Predictions of a model fitted to DFT for real and hypothetical materials

[ML-r2SCAN+rVV10 with HSE06 band edges] cubic copper tantalum selenide (110) covered by cubic calcium oxide (100): hole barrier from CaO into Cu₃TaSe₄ = -1.16 eV
[ML-r2SCAN+rVV10 with HSE06 band edges] hexagonal lithium arsenide (0001) covered by hexagonal beryllium oxide (0001)B: hole barrier from BeO into Li₃As = -4.85 eV
[ML-r2SCAN+rVV10 with HSE06 band edges] P-3m1 CaMg2As2(0001) on Cmcm InBr(010): hole barrier from CaMg₂As₂ into InBr = 0.43 eV
[ML-r2SCAN+rVV10 with HSE06 band edges] hexagonal molybdenum diselenide (0001) covered by cubic zirconia (110), lattice match 2: hole barrier from ZrO₂ into MoSe₂ = -1.20 eV
[ML-r2SCAN+rVV10 with HSE06 band edges] tetragonal Ca₂ZnN₂ (001) covered by cubic germanium telluride (100): hole barrier from GeTe into Ca₂ZnN₂ = 0.29 eV
[ML-r2SCAN+rVV10 with HSE06 band edges] tetragonal silver aluminum sulfide (101) covered by orthorhombic Y₃TaO₇ (010): hole barrier from Y₃TaO₇ into AgAlS₂ = -1.21 eV
[ML-r2SCAN+rVV10 with HSE06 band edges] monoclinic gallium oxide (100) covered by anosovite-type tantalum(V) nitride (110): hole barrier from Ta₃N₅ into Ga₂O₃ = 2.15 eV
[ML-r2SCAN+rVV10 with HSE06 band edges] rhombohedral sodium yttrium sulfide (0001) covered by tetragonal barium trisulfide (101): hole barrier from BaS₃ into NaYS₂ = 0.48 eV